* γ-salt of tartar, neutral missing C atom, μ_C at the C-rich limit: ML-DFT (r2SCAN) formation energy E_f 6.30 eV
* ZnGaPS (space group P3m1, no. 156), neutral missing S atom, μ_S at the S-rich limit: ML-r2SCAN+D4 formation energy E_f 3.87 eV